Surrogate-model predictions for materials that may not exist (not first-principles results):

With ML-DD-RSH-CAM, we obtain for Os on As's site in CdGa4As4S (R3m) (remark: further charges may be stable) a (0/-1) CTL below the CBM of 0.84 eV.
With ML-HSE06 hybrid DFT, we obtain for a V$_{\mathrm{Np}}$ center in monoclinic YNpO$_4$ (No. 15) (remark: further charges may be stable) a (0/-1) CTL below the CBM of 1.87 eV.
With ML-DD-RSH-CAM, we obtain for a Cl$_{\mathrm{O}}$ center in tetragonal ScOF (scandium oxide fluoride) (No. 129) (remark: further charges may be stable) a (0/-1) CTL below the CBM of 1.20 eV.
With ML-r2SCAN with HSE06 band edges, we obtain for O on F's site in CaF2 (Fm-3m) (remark: further charges may be stable) a (0/-1) CTL below the CBM of 5.20 eV.
Calculations on a V$_{\mathrm{Sc}}$ center in monoclinic Na$_2$Sc$_2$HfSe$_6$ (No. 12) with ML-HSE06 hybrid DFT (remark: further charges may be stable) yield a (0/-1) CTL below the CBM of 1.42 eV.
Calculations on a C$_{\mathrm{P}}$ center in monoclinic CdP$_4$ (cadmium tetraphosphide) (No. 14) with ML-DD-RSH-CAM (remark: further charges may be stable) yield a (0/-1) CTL below the CBM of 0.96 eV.
Calculations on a Mg$_{\mathrm{Ga}}$ center in monoclinic InGaS$_3$ (No. 9) with ML-r2SCAN+rVV10 with HSE06 band edges (remark: further charges may be stable) yield a (0/-1) CTL below the CBM of 2.04 eV.
Calculations on Bi on Pb's site in PbSe (Fm-3m) with ML-HSE06 hybrid DFT (remark: further charges may be stable) yield a (0/-1) CTL below the CBM of 0.01 eV.
Calculations on a Co$_{\mathrm{Sb}}$ center in monoclinic YSbSe$_3$ (No. 11) with ML-r2SCAN+rVV10 with HSE06 band edges (remark: further charges may be stable) yield a (0/-1) CTL below the CBM of 1.10 eV.
Calculations on a V$_{\mathrm{S}}$ center in monoclinic ZnAg$_2$TeS (No. 6) with ML-r2SCAN with HSE06 band edges (remark: further charges may be stable) yield a (0/-1) CTL below the CBM of 0.12 eV.
With ML-HSE06 hybrid DFT, we obtain for a V$_{\mathrm{S}}$ center in orthorhombic Ag$_2$HfSe$_2$S (No. 36) (remark: further charges may be stable) a (0/-1) CTL below the CBM of 0.31 eV.
Calculations on a Se$_{\mathrm{P}}$ center in cubic Ga$_7$AlP$_8$ (No. 216) with ML-HSE06 hybrid DFT (remark: further charges may be stable) yield a (0/-1) CTL below the CBM of 0.01 eV.